Estimated by a model fitted to DFT

At the surrogate r²SCAN+rVV10 level, an Al(001) coating on C-terminated Ti₃AlC(111) (remark: this method has passed no lab check, and failed one on pairs that react) shows a work of separation of 3.31 J/m².
At the surrogate r²SCAN+rVV10 level, a P6/mmm LaGa₂(0001)/R3̄m TlSbTe₂(0001) stack (remark: this method failed a lab check: work of separation) shows a work of separation of 1.82 J/m².
According to surrogate r²SCAN+rVV10, a Pm3̄n Nb₃Sn(100)/P4̄3m Cu₃TaS₄(100) stack (remark: this method failed a lab check: work of separation) has a work of separation of 1.83 J/m².
According to surrogate r²SCAN+rVV10, P21/c MoO2(10-1) on Pnma LaInO3(110) (remark: this method failed a lab check: work of separation) has a work of separation of 1.3 J/m².
According to surrogate r²SCAN+rVV10, Cmcm VB(010) on F-43m ZnSe(110) (remark: this method failed a lab check: work of separation) has a work of separation of 2.27 J/m².
At the surrogate r²SCAN+rVV10 level, a Fd3̄m TiW(100) [bcc (100)]/R3m GeTe(112̄0) stack (remark: this method failed a lab check: work of separation) shows a work of separation of 2.97 J/m².
At the surrogate r²SCAN+rVV10 level, a P6/mmm LaZn₅(101̄0)/Pm3̄m Pd₃Sn(110) stack shows a work of separation of 4.02 J/m².
At the surrogate r²SCAN+rVV10 level, an I4̄ Ti₃Ge(110)/P6/mmm YCo₅(101̄0) stack shows a work of separation of 4.4 J/m².
At the surrogate r²SCAN+rVV10 level, Cmcm TiSi2(001) on P6/mmm VB2(10-11) shows a work of separation of 2.75 J/m².
At the surrogate r²SCAN+rVV10 level, a Ccce AuSn₄(010)/Immm V₃B₄(110) stack shows a work of separation of 2.04 J/m².
At the surrogate r²SCAN+rVV10 level, Pm-3m ScPt3(111) on P213 PtAl(100) shows a work of separation of 3.44 J/m².
At the surrogate r²SCAN+rVV10 level, a P4/nmm TaMoN(001)/Fm3̄m YH₂(111) stack shows a work of separation of 2.01 J/m².
According to surrogate r²SCAN+rVV10, a C2/m Hf₂Te(001)/Pm3̄m TmMg(100) stack has a work of separation of 1.87 J/m².
At the surrogate r²SCAN+rVV10 level, F-43m BeSe(110) on P-31m BaSb2O6(10-12) shows a work of separation of 1.05 J/m².
According to surrogate r²SCAN+rVV10, a Cmc2₁ K₂S₃(010)/P4/nmm WO₃(001) stack has a work of separation of 0.61 J/m².
At the surrogate r²SCAN+rVV10 level, a P6₃/mmc Be(0001)/I4/mmm SrO₂(001) stack (remark: this method failed a lab check: work of separation) shows a work of separation of 1.81 J/m².
At the surrogate r²SCAN+rVV10 level, Cmc21 MoP2(010) on Fm-3m ScSe(100) shows a work of separation of 1.41 J/m².
At the surrogate r²SCAN+rVV10 level, a Pt(001) coating on Na₂O(110) (remark: this method failed a lab check: a work of adhesion's change between two substrates) shows a work of separation of 1.8 J/m².
According to surrogate r²SCAN+rVV10, a Fd3̄m MgCu₂(100)/R3̄m NaInSe₂(112̄0) stack (remark: this method failed a lab check: work of separation) has a work of separation of 1.38 J/m².
At the surrogate r²SCAN+rVV10 level, a Pnma YF₃(010)/Fd3̄m C(111) stack shows a work of separation of 0.27 J/m².
At the surrogate r²SCAN+rVV10 level, a Fmmm Rb₂P₃(001)/F4̄3m TmNiSb(110) stack shows a work of separation of 0.5 J/m².
At the surrogate r²SCAN+rVV10 level, an I4/mmm HfH₂(101)/Cmc2₁ WP₂(010) stack shows a work of separation of 2.25 J/m².
At the surrogate r²SCAN+rVV10 level, Imm2 Cu2GeTe3(101) on R-3m RbDyO2(0001) (remark: this method failed a lab check: work of separation) shows a work of separation of 0.37 J/m².
At the surrogate r²SCAN+rVV10 level, a Fm3̄m KH(110)/I4̄2d CuInSe₂(110) stack shows a work of separation of 1.14 J/m².
At the surrogate r²SCAN+rVV10 level, a P6₃/mmc NiSb(101̄0)/Fm3̄m ScSb(100) stack shows a work of separation of 0.67 J/m².
According to surrogate r²SCAN+rVV10, Fm-3m Fe3Si(111) on P63/mmc Cd(0001) has a work of separation of 1.98 J/m².
At the surrogate r²SCAN+rVV10 level, a Mg(0001) coating on IrO₂(110) (remark: this method has passed no lab check, and failed one on pairs that react) shows a work of separation of 3.58 J/m².
According to surrogate r²SCAN+rVV10, a Pnma SrNbO₃(010)/Im3̄m Nb(111) stack has a work of separation of 3.23 J/m².
According to surrogate r²SCAN+rVV10, Pnma Pd3B(001) on I-42d CuBSe2(101) (remark: this method failed a lab check: work of separation) has a work of separation of 1.61 J/m².
According to surrogate r²SCAN+rVV10, a P6₃/mmc Zr₂InN(0001)/Pm3̄m NiAl(110) stack has a work of separation of 4.07 J/m².
At the surrogate r²SCAN+rVV10 level, a Pm3̄m FeCo(110)/I4₁/amd Sn(100) stack shows a work of separation of 2.79 J/m².
At the surrogate r²SCAN+rVV10 level, a P6₃/mmc Pr(0001)/C2/m TaTe₂(201̄) stack shows a work of separation of 1.95 J/m².